Learned estimates of DFT results for real and hypothetical materials:

monoclinic Ge3B2Pb3I18 (C2/m) | ML-r²SCAN+rVV10 | hole mass: 1.69 m_e
trigonal ScGa3S6 (P-31c) | ML-r²SCAN+rVV10 | hole mass: 1.69 m_e
orthorhombic Fr3K8AlF14 (Cmcm) | ML-r²SCAN | hole mass: 11.8 m_e
tetragonal NaScZn3Sb6H12O14 (P41212) | ML-r²SCAN+rVV10 | hole mass: 3.6 m_e
monoclinic C20H24Cl4N6Mg2 (P21) | ML-r²SCAN+rVV10 | hole mass: 9.2 m_e
triclinic BSbO3 (P-1) | ML-r²SCAN+rVV10 | hole mass: 1.46 m_e
monoclinic ordered K0.5Cs0.5F (P21/m) | ML-r²SCAN | hole mass: 4.1 m_e
Li2MgTiSe4 (P-1) | ML-r²SCAN | hole mass: 0.59 m_e
C6H4Cl2N2NiS (Pmma) | ML-r²SCAN+rVV10 | hole mass: 2.56 m_e
orthorhombic Cs2MnO2 (Ibam) | ML-r²SCAN+U | hole mass: 9.1 m_e
monoclinic C8H6Cl2Ag2N4 (P21/c) | ML-r²SCAN+rVV10 | hole mass: 4.1 m_e
rhombohedral SnSO3·6H2O (R3) | ML-r²SCAN+rVV10 | hole mass: 11.2 m_e
triclinic CuCd2(PO4)2 (P-1) | ML-r²SCAN | hole mass: 6.2 m_e
NaLi7Cl21F3 (P21) | ML-r²SCAN+U+rVV10 | hole mass: 7.0 m_e
monoclinic RbYHf2O6 (P2/m) | ML-r²SCAN | hole mass: 3.12 m_e
monoclinic Cu2O(SeO3) (C2/m) | ML-r²SCAN+U | hole mass: 3.4 m_e